| Compound | Space group | System | Method | Remark | Result |
|---|---|---|---|---|---|
| a-(Ta2O5)0.325(BaO)0.636(WO3)0.04 | - | - | ML-r²SCAN | a learned potential made the glass | static relative permittivity εr 14 |
| FeVSi2O6(111) surface | Pbcn | from the bulk band edges | ML-HSE06 | - | ionisation energy 5.2 eV |
| HfNbC2(10-14) surface | R-3m | - | ML-RPBE | - | OH adsorption energy (RPBE) -0.3 eV |
| amorphous SiO2/HfO2 stack with an oxide layer whose cations are 75% titanium and 25% holmium | - | - | ML-r²SCAN | a learned potential made the glass; this method failed a lab check; the HfO2 is largely crystalline | Vth shift -0.11 V |